{"compound": "PtZn/CdTe(001) stack", "method": "ML-r2SCAN meta-GGA", "interface energy [J/m²]": 0.92}
{"compound": "film of α-Cr2O3(0001) on trigonal Er2O2Se(0001)", "method": "ML-r²SCAN+rVV10 with HSE06 band edges", "remark": "4f levels left out", "valence offset (film less substrate) [eV]": -1.79}
{"compound": "Ga4GeSb2Te", "space_group": "I-42m", "system": "at 300 K", "method": "ML-r²SCAN+rVV10", "isotopically pure lattice thermal conductivity [W/(m K)]": 13.8}
{"compound": "junction between β-Al1.5Ga0.5O3 and β-Al1.25In0.25Ga0.5O3, coherently strained to (010)-oriented β-Al0.5Ga1.5O3", "method": "an ML model of a dielectric-dependent hybrid+SOC", "remark": "this method failed a lab check", "electron barrier from the first layer into the second [eV]": -0.79}
{"compound": "ScCu2Ga/InGaP2(110) stack", "method": "ML-r2SCAN meta-GGA", "interface energy [J/m²]": -0.11}
{"compound": "junction between PbTiO3 and BaSnO3, coherently strained to (001)-oriented LaScO3", "method": "an ML model of a dielectric-dependent hybrid+SOC", "remark": "this method failed a lab check", "electron barrier from the first layer into the second [eV]": -0.48}
{"compound": "Zr3GeO", "space_group": "Cmcm", "system": "(001) face", "method": "ML-r2SCAN meta-GGA", "work function [eV]": 3.39}
{"compound": "CuZr2Te4", "space_group": "Fd-3m", "system": "(100) surface", "method": "ML-r2SCAN meta-GGA", "surface energy [J/m²]": 0.38}